# Neural-network predictions for real and hypothetical materials (not simulated directly)

Immm K2PtS2(011) on R3m MoS2(0001) by ML-r2SCAN+rVV10 with HSE06 band edges => E<sub>v</sub>(film) - E<sub>v</sub>(substrate) 0.6 eV